These calculated values have been blurred a little, so none is exact.

As for S on O's site next to a vacancy of Si in alpha-quartz SiO2 (P3221), the binding energy (positive if they attract) (between neutral defects) with approximate hybrid DFT (HSE06) comes out at about 6.5 eV.
For an As–Ca defect pair (As_N–Ca_Ga) in GaN (remark: As_N–Ca_Ga can rearrange into a lower defect), the binding energy (positive if they attract) (between neutral defects) expected from approximate hybrid DFT (HSE06) is 0.37 eV.
Here the electron barrier from the lower sheet into the upper for 1L-In2Se3-tet/1L-In2Se3-oct (remark: unreliable, as it has next to no gap) is given by approximate r2SCAN+rVV10 with HSE06 band edges as about 1.43 eV.
The short answer is that the approximate DFT (r2SCAN) partition energy (inside Ge less inside Si) for interstitial fluorine at the interface of germanium grown on (111)-oriented silicon (1.95×10¹⁴ per cm²) (remark: another sort of site lies lower) is about 0.0 eV.
Checked the approximate hybrid DFT (HSE06) binding energy (positive if they attract) (between neutral defects) for Ga on Si's site next to a vacancy of C in 4H-SiC (P63mc) and got about 2.97 eV.
In approximate hybrid DFT (HSE06), the binding energy (positive if they attract) (between neutral defects) associated with La on Hf's site next to Zr on Hf's site in HfO2 (Pca21) is -0.18 eV.
We report the approximate hybrid DFT (HSE06) top of the highest hop in which the guest moves for diffusion of the P_N-V_N complex in GaN (+1 charge state) as 3.74 eV.
As for Pd migration by the interstitial mechanism in GeO2 (P42/mnm, rutile, charge +2), the migration barrier (along [0 0 1]) with approximate DFT (r2SCAN) comes out at 0.75 eV.
Our approximate hybrid DFT (HSE06) estimate of the partition energy (inside Al0.25Ga0.75As less inside GaAs) for Be replacing Al or Ga at the interface of Al0.25Ga0.75As grown on GaAs(001) (1.56×10¹⁴ per cm²) is 0.05 eV.
The predicted unrelaxed work of separation for HfIr on amorphous HfO2 (remark: a learned potential made the glass), using approximate DFT (r2SCAN), is about 4.5 J/m².
In the approximate DFT (r2SCAN) description of an interstitial copper impurity at the film-substrate interface of GaAs on Ge(001) (0.78×10¹⁴ per cm²) (remark: another sort of site lies lower), the segregation energy (from the interior of GaAs) is -0.30 eV.
With approximate hybrid DFT (HSE06), the metastable transition level above valence band (0/-1) for a hafnium–oxygen divacancy (V_Hf–V_O) in HfSiO4 (I41/amd) is 2.11 eV.
For zinc incorporated on aluminum, gallium or indium sites at the interface between In0.5Al0.5As and the In0.5Ga0.5As(001) substrate (1.44×10¹⁴ per cm²), the approximate DFT (r2SCAN) energy relative to the main interface site (in place of Ga, in the fourth atomic layer of In0.5Ga0.5As) is about 0.02 eV.
Approximate hybrid DFT (HSE06) segregation energy (from the interior of AlN) for C in place of N at the interface of AlN on GaN(0001) (2.85×10¹⁴ per cm²): about -0.93 eV.
Question: For the junction between InP and In0.8125Al0.1875As0.0625P0.9375 on a (001) InP substrate, what is the hole barrier from the first layer into the second in approximate HSE06+SOC? Answer: -0.1 eV.
Method: approximate hybrid DFT (HSE06); property: binding energy (positive if they attract) (between neutral defects); structure: a Cd–Se defect pair (Cd_In–Se_P) in InP; value: about 1.75 eV.
Turning to the As-for-Si substitution at plane 5, site 2 (4-fold coordinated by Si) in a-Hf0.50Si0.50-on-Si contact sample 2, the approximate HSE06+SOC segregation energy from the bulk amounts to about -0.34 eV.
For Si substituting for Y (Si_Y) in cubic Y2O3, we find the approximate DFT (r2SCAN) metastable transition level above valence band (+1/0) to be 4.3 eV.
